FrTl4Cs3Br8 in #166 was studied in ML-r2SCAN+rVV10, where its effective mass of a hole (m*_h) equals 2.6 m0.
Within ML-r²SCAN, W deposited on BeTe(001) is found to have a γ_int of 2.4 J/m².
ZnInAlS4 in R3m was studied in ML-r²SCAN, where its electronic contribution to the dielectric constant equals 5.6.
Within ML-r2SCAN+rVV10, amorphous Mo66Zr23Ti11 oxide (remark: a learned potential made the glass) is found to have a mass density (ρ) of 4.8 g/cm³.
Within ML-r2SCAN, quasi-harmonic to first order, BaYScTe4 in Pnma is found to have a r²SCAN orientation-averaged coefficient of linear thermal expansion at 300 K of 14 ppm/°C.
The V_Te^{0} defect in ZrNiTe2 in #164 (in the tellurium-rich limit) was studied in ML-r²SCAN, where its defect formation energy equals 3.0 eV.
a Ga0.1875Al0.8125P/Ga0.3125Al0.6875As heterostructure grown on In0.125Al0.875P(001) was studied in ML-HSE06 + spin-orbit coupling (remark: this method failed a lab check), where its valence-band edge of Al0.8125Ga0.1875P above that of Al0.6875Ga0.3125As equals -0.7 eV.
Within ML-r2SCAN+U, C6H9N7O3 in P-1 is found to have an effective mass of a hole (m*_h) of 8 m0.